Crystal, Space group, System, Theory, Remark, Result
tetragonal TaHf2Ge2, "P4/mbm, No. 127", (1 1 0) slab, ML-r²SCAN, -, workfunction 4.14 eV
YScO3/LaGa0.25Sc0.75O3 on LaAl0.5Sc0.5O3(001), -, -, an ML model of a dielectric-dependent hybrid+SOC, this method failed a lab check, conduction-band offset (LaGa0.25Sc0.75O3 minus YScO3) -0.25 eV
BL TaNiTe5, -, -, ML-r²SCAN+rVV10, this method failed a lab check, ideal work of separation 0.347 J/m^2
interface of MgS with Hg0.5Zn0.5S0.6875Se0.3125 on a (001) GaAs substrate, -, -, ML-HSE06+SOC, this method failed a lab check, conduction-band offset (Hg0.5Zn0.5S0.6875Se0.3125 minus MgS) -1.58 eV
Ac2CCl2, P-3m1, -, ML-r²SCAN+rVV10, -, me* 0.51 m₀
trigonal FeMn2Cl2O3F, "P3, No. 143", -, ML-r²SCAN+U, -, shear modulus 21.1 GPa
Cr, Im-3m, dilute Si solute, ML-r²SCAN, -, dissolution energy from the elemental solute -0.51 eV
hexagonal CaRbP3O9, "P-6c2, No. 188", -, ML-r²SCAN, -, formation energy per atom -2.64 eV atom⁻¹
Fm-3m Ag(100) on P21/c Ba3As14(010), -, -, ML-r²SCAN+rVV10 with HSE06 band edges, this method failed a lab check, Schottky barrier Φn 0.69 eV
tetragonal Ca2ZnN2(001) on top of scheelite ZrGeO4(001), -, -, ML-r²SCAN+rVV10, this method failed a lab check, work of separation W_sep 1.08 J/m^2
monoclinic Ga2CaAs2, "P2/m, No. 10", (2 1 0) slab, ML-r²SCAN, -, r²SCAN adsorption energy of CO -0.43 eV
solid solution of sulfur in nickel at a temperature of 850 K, -, -, ML-r²SCAN, -, ΔG_seg (bulk → GB) -1.20 eV
SnGe4Se5, Pnma, -, ML-r²SCAN+rVV10, -, estimated band gap 0.97 eV
cubic SrPo, "Fm-3m, No. 225", "Si(Sr) center, Δμ at the growth limit of lowest defect ΔHf", ML-r²SCAN with HSE06 band edges, further charges may be stable, defect formation enthalpy with the Fermi energy at midgap 2.11 eV
amorphous SiO2 with a largely disordered IrTi overlayer, -, -, ML-r²SCAN, a learned potential made the glass; this method failed a lab check, metal gate effective work function 3.98 eV
BL Ag2IF(H2O), -, -, ML-r²SCAN+rVV10, this method failed a lab check, ideal work of separation 0.568 J/m^2
orthorhombic Mn4Cr3V, "Pmmm, No. 47", -, ML-r²SCAN, -, ħω_p 4.46 eV
SnGeP4N8, Pc, -, ML-r²SCAN+rVV10, -, me* 1.11 m₀
Ti0.27Hf0.08Se0.65 glass, -, -, ML-r²SCAN+rVV10, a learned potential made the glass, formation energy -1.19 eV atom⁻¹
rhombohedral TlBiTe2(0001)/orthorhombic SrGd2O4(001) heterojunction, -, -, ML-r²SCAN+rVV10 with HSE06 band edges, 4f levels left out, valence-band offset (TlBiTe2 minus SrGd2O4) 2.22 eV
orthorhombic BaCl2(100) on top of cubic BaTe(100), -, -, ML-r²SCAN+rVV10, this method failed a lab check, work of separation W_sep 0.46 J/m^2
Zn0.84Ti0.16O1.16 glass, -, -, ML-r²SCAN with HSE06's shift, a learned potential made the glass; this method failed a lab check, estimated Tauc optical gap 2.98 eV
orthorhombic Co2BaSi2, "Fddd, No. 70", -, ML-HSE06, -, estimated band gap 0.00 eV
orthorhombic Y2Se3, "Pnma, No. 62", "Y vacancy migration, ion charge: 3, path: the easiest", ML-r²SCAN+rVV10 on a learned potential's paths, -, activation barrier for hopping 1.35 eV